Estimated by a model fitted to DFT

compound & method & remark & work of separation [J/m²] \\
\hline
film of CuAl (001) on SrF₂ (111) & ML-estimated r²SCAN+rVV10 & this method failed a lab check: work of separation & 0.6 \\
I4/m Nb5Te4(100) on Ama2 Sr2SnS4(010) & ML-estimated r²SCAN+rVV10 & this method failed a lab check: work of separation & 0.7 \\
film of PtSi (101) on PbF₂ (111) & ML-estimated r²SCAN+rVV10 & this method failed a lab check: work of separation & 0.7 \\
Tl (0001) on MgTiO₃ (101̄4) & ML-estimated r²SCAN+rVV10 & this method failed a lab check: a work of adhesion's change between two substrates & 0.5 \\
Pm-3m YbPd(110) on I-42d CuInS2(101) & ML-estimated r²SCAN+rVV10 & this method failed a lab check: work of separation & 2.2 \\
film of Ca (100) on ZrSi₂ (010) & ML-estimated r²SCAN+rVV10 & - & 2.3 \\
film of ZrPtGe (001) on Sr₄As₂O (110) & ML-estimated r²SCAN+rVV10 & this method failed a lab check: work of separation & 1.2 \\
P42/mnm RuO2(100) on P4/mmm FePt(001) & ML-estimated r²SCAN+rVV10 & - & 3.3 \\